Estimated by a model fitted to DFT

* HfO2 in Pca21, Be on Hf's site next to Mg on Hf's site: estimated HSE complex binding energy ((Be_{Hf}–Mg_{Hf})′′′′ formed from Be_{Hf}′′ + Mg_{Hf}′′, > 0 is attractive) -0.4 eV
* baddeleyite (ZrO₂), (Ba_{Zr} + F_{O}) complex: ML-predicted HSE complex binding energy (Fermi level at the host's own trapped hole's level, > 0 is attractive) 0.26 eV